All results below come from a machine-learned surrogate that estimates what the named method would give; none is a calculation or measurement. Some random noise has been added.

We report the estimated r2SCAN meta-GGA segregation energy (energy change on moving the dopant from inside the semiconductor to its most stable interface site) for a single nitrogen interstitial where Zr meets Si (111) (remark: an idealized interface) as -3.27 eV.
In estimated r2SCAN meta-GGA, the dopant segregation energy (positive if the dopant prefers the semiconductor interior to every interface site) associated with the Al_i defect sitting between the Y2Au film and the SiGe (001) surface (remark: an idealized interface) is -3.24 eV.
For the segregation energy (dopant energy at the best interface site minus that inside the semiconductor) of a single tungsten interstitial placed at the WGe2-on-Si (001) interface (remark: an idealized interface), estimated r2SCAN meta-GGA yields -2.5 eV.
The value we adopt for the estimated r2SCAN meta-GGA segregation energy (dopant energy at the best interface site minus that inside the semiconductor) of aluminum on a host lattice site at the Ru (hcp)/Si (110) interface (remark: an idealized interface) is -1.7 eV.
Density functional theory with estimated r2SCAN meta-GGA puts the interface segregation energy (referenced to the dopant inside the semiconductor, negative if the best interface site attracts it) for the YCu2 (relaxed from COD 2310298)/Si (111) interface with an interstitial tantalum atom (remark: an idealized interface) at -1.8 eV.
For a single nickel interstitial sitting between the Cr3Si film and the Si (001) surface (remark: an idealized interface), the estimated r2SCAN meta-GGA interface segregation energy (lowest-energy interface site minus semiconductor bulk site) is -2.0 eV.
Next is indium substituting for Si at an interface site in the Y5Ge3 (Mn5Si3 type)/Si (001) stack (remark: an idealized interface), where estimated r2SCAN meta-GGA puts the interface segregation energy at -1.8 eV.
Note on selenium on a host lattice site at the junction of W5Si3 and Si (111) (remark: an idealized interface): segregation energy per dopant atom with estimated r2SCAN meta-GGA is about -1.72 eV.
If you need the interfacial segregation energy for an interstitial iron atom at the W5Si3/Si (111) interface (remark: an idealized interface), estimated r2SCAN meta-GGA gives -2.9 eV.
